Surrogate-model predictions

We ran surrogate HSE06 on a single I atom replacing C adjacent to Be at a site normally held by Si in 4H-SiC (remark: shallow levels aren't counted) and found that its ε(0/-1) − E_V is 2.68 eV.
We ran ML-predicted HSE06 on interstitial Mn next to interstitial Ni in monoclinic HfO2 (remark: shallow levels aren't counted) and found that its location of ε(+4/+3) above the valence band edge is 1.73 eV.